# Machine-learning estimates for materials that may not exist (not first-principles results)

Cu2Au4Ni [I4/mmm]
functional: ML-r²SCAN
imaginary dielectric function ε_2 (interband only) at 1.5 eV: 24

LuSi2Ge3Te7 [Pnma]
functional: ML-r²SCAN
imaginary dielectric function ε_2 (interband only) at 1.5 eV: 10

BaTi4Ni4Ir8 [Pmna]
functional: ML-r²SCAN
imaginary dielectric function ε_2 (interband only) at 1.5 eV: 35

WTmGe [P-62m]
functional: ML-r²SCAN
imaginary dielectric function ε_2 (interband only) at 1.5 eV: 21

BaInAs [Cmcm]
functional: ML-r²SCAN
imaginary dielectric function ε_2 (interband only) at 1.5 eV: 5.2

Au3La2GeSi4 [P-4m2]
functional: ML-r²SCAN
imaginary dielectric function ε_2 (interband only) at 1.5 eV: 26

SrSiNi5Ag2 [P4mm]
functional: ML-r²SCAN
imaginary dielectric function ε_2 (interband only) at 1.5 eV: 25

Pd8SbAs2 [C2/m]
functional: ML-r²SCAN
imaginary dielectric function ε_2 (interband only) at 1.5 eV: 23